Estimates, from a fitted model

For each compound: ML-estimated fundamental gap [eV]; ML-estimated formation enthalpy [eV atom⁻¹]; ML-estimated mean atomic volume [Å³]
LiAg$_2$Br$_3$ | 3.2, -0.91, 24.5
Mg2TaN3 | 2.4, -1.32, 10.61
Ba$_3$P$_{1.99}$Nb$_{0.01}$S$_8$ | 3.3, -1.52, 25.9
CsYbCdS$_3$ | 2.7, -1.63, 27.6
Cs$_2$Li$_4$FeC$_6$N$_7$ | 3.8, -0.37, 17.74
EuCdGeO$_4$ | 2.8, -2.31, 14.74
TbCo₃B₄Te₁₂ [C2/c] | 0.53, -0.27, 24.0
CsYW$_3$O$_8$ | 1.1, -2.49, 13.40
Lu0.05Eu1.95NiGe2S6O | 1.9, -1.37, 21.9
TlCu$_2$PSe$_4$ | 1.7, -0.27, 23.6
Li$_2$PtSeO$_6$ | 2.6, -1.30, 10.75
NaErIn$_2$S$_6$ | 2.0, -1.25, 22.3
TlSbS$_{2.85}$Se$_{0.15}$ | 1.6, -0.26, 26.0
Tl2SnTe3 | 0.34, -0.29, 33.1
K$_2$Bi$_2$Sn$_3$O$_{10}$ | 3.1, -1.79, 14.22
Rb0.2Cs0.8PSe6 [Pca21] | 2.2, -0.44, 30.3
Zr$_{0.9}$Sc$_{0.1}$O$_{1.9615}$ | 5.3, -3.80, 11.48
Cd$_2$Ir$_2$O$_7$ | 0.07, -1.05, 11.78
ZrSc$_6$Pt$_6$O$_{23}$ | 2.2, -2.26, 10.99
Eu$_6$Ag$_4$Sn$_4$Bi$_2$Se$_{19}$ | 1.4, -1.03, 27.0
ZnSc$_2$S$_{1.5}$Se$_{2.5}$ | 1.6, -1.69, 22.5
Tl0.5GePb1.68Sr0.07S4 | 1.9, -0.52, 25.5
Cs$_2$Ti$_{0.95}$Si$_{0.05}$F$_6$ [Fm-3m] | 5.7, -3.44, 19.15
CdTe0.95S0.05 | 1.5, -0.52, 32.9